Ce(001) on top of fluorite-type ThO$_{2}$(110) | ML-r2SCAN+rVV10 with HSE06 band edges | barrier height Φ$_{Bn}$: 1.63 eV
wurtzite-kesterite Ag$_{2}$S$_{4}$SiZn, zinc-site thulium (Tm$_\text{Zn}$) | ML-DD-RSH-CAM (remark: further charges may be stable; 4f levels left out) | donor level (+/0) above E$_{v}$: 3.32 eV
orthorhombic Cu$_{2}$SrTe$_{2}$ in Pmma | ML-r²SCAN | effective hole mass: 0.45 mₑ
amorphous Ge44Se30Te26 | ML-r2SCAN+rVV10 (remark: a learned potential made the glass) | modulus of elasticity: 25.6 GPa